ScTa3Al5Zn4Cu7 in Imm2 was studied in ML-r2SCAN meta-GGA, where its spectral width of the hyperbolic regime equals 0.000 eV.

Within ML-r2SCAN meta-GGA, Ce3Hf9Ti32N16 in Pmm2 is found to have a spectral width of the hyperbolic regime of 0.000 eV.

tetragonal Ni4VCu5 in P4/mmm was studied in ML-r2SCAN meta-GGA, where its spectral width of the hyperbolic regime equals 0.000 eV.

Within ML-r2SCAN meta-GGA, rhombohedral Cr2GeN in R-3m is found to have a spectral width of the hyperbolic regime of 0.000 eV.

Within ML-r2SCAN meta-GGA, rhombohedral ordered Ba1.5Ca1.5La5 in R32 is found to have a spectral width of the hyperbolic regime of 0.000 eV.

Within ML-r2SCAN meta-GGA, tetragonal BiRh2P2 in I4/mmm is found to have a spectral width of the hyperbolic regime of 0.000 eV.

CaAg10Zn2 in Fmmm was studied in ML-r2SCAN meta-GGA, where its spectral width of the hyperbolic regime equals 0.000 eV.

Within ML-r2SCAN+rVV10, tetragonal Cu2GaGeTe4 in I-42m is found to have a spectral width of the hyperbolic regime of 0.259 eV.

monoclinic La6IrPt3 in P2_1/c was studied in ML-r2SCAN meta-GGA, where its spectral width of the hyperbolic regime equals 0.000 eV.

Within ML-r2SCAN meta-GGA, Hf4Al2Mo2Rh10Au in I-4m2 is found to have a spectral width of the hyperbolic regime of 0.000 eV.

tetragonal Ni3VSr2 in P4/mmm was studied in ML-r2SCAN meta-GGA, where its spectral width of the hyperbolic regime equals 0.000 eV.

Within ML-r2SCAN meta-GGA, MnNi2Rh2 in C2/m is found to have a spectral width of the hyperbolic regime of 0.000 eV.

Within ML-r2SCAN meta-GGA, SnAgGa3 in I4mm is found to have a spectral width of the hyperbolic regime of 0.000 eV.

Within ML-r2SCAN meta-GGA, tetragonal CaIrAuGa2 in P4/nmm is found to have a spectral width of the hyperbolic regime of 0.000 eV.

Ca6CuGe3Pd2 in I4/m was studied in ML-r2SCAN meta-GGA, where its spectral width of the hyperbolic regime equals 0.140 eV.

SrPd3Mg4 in P4/mmm was studied in ML-r2SCAN meta-GGA, where its spectral width of the hyperbolic regime equals 0.000 eV.

orthorhombic ordered Ba3Al0.8Ga1.2Si1.2Sn1.8 in Cmcm was studied in ML-r2SCAN meta-GGA, where its spectral width of the hyperbolic regime equals 0.005 eV.

Within ML-r2SCAN meta-GGA, tetragonal SbAs in I4mm is found to have a spectral width of the hyperbolic regime of 0.001 eV.

Within ML-r2SCAN meta-GGA, tetragonal YMgGa2 in I4_1/amd is found to have a spectral width of the hyperbolic regime of 0.000 eV.

Within ML-r2SCAN meta-GGA, N2Pd in I4/mmm is found to have a spectral width of the hyperbolic regime of 0.033 eV.

Within ML-r2SCAN meta-GGA, orthorhombic WPd2S4 in Imma is found to have a spectral width of the hyperbolic regime of 0.000 eV.

tetragonal YMg3Al4 in P4/mmm was studied in ML-r2SCAN meta-GGA, where its spectral width of the hyperbolic regime equals 0.000 eV.

trigonal La4ThMg2Zn7Rh in P3m1 was studied in ML-r2SCAN meta-GGA, where its spectral width of the hyperbolic regime equals 0.000 eV.

Within ML-r2SCAN meta-GGA, orthorhombic Nb3GeN in Cmcm is found to have a spectral width of the hyperbolic regime of 0.000 eV.

tetragonal La4InSi2Ge in I4/mmm was studied in ML-r2SCAN+rVV10, where its spectral width of the hyperbolic regime equals 0.000 eV.

Within ML-r2SCAN meta-GGA, hexagonal Sc2Zn2InSb in P-6m2 is found to have a spectral width of the hyperbolic regime of 0.000 eV.

orthorhombic Sc4LaAg3 in Pmmm was studied in ML-r2SCAN meta-GGA, where its spectral width of the hyperbolic regime equals 0.000 eV.

Within ML-r2SCAN meta-GGA, tetragonal Hf2TiAs2 in P4/mbm is found to have a spectral width of the hyperbolic regime of 0.000 eV.

orthorhombic Al5In2Ru2Au2 in Pmma was studied in ML-r2SCAN meta-GGA, where its spectral width of the hyperbolic regime equals 0.000 eV.

hexagonal Ba3TiSn5 in P6_3/mcm was studied in ML-r2SCAN+rVV10, where its spectral width of the hyperbolic regime equals 0.000 eV.

monoclinic K3Sc4Te8 in C2/m was studied in ML-r2SCAN+rVV10, where its spectral width of the hyperbolic regime equals 0.020 eV.

Within ML-r2SCAN meta-GGA, hexagonal Sc4MgSnC2 in P-6m2 is found to have a spectral width of the hyperbolic regime of 0.178 eV.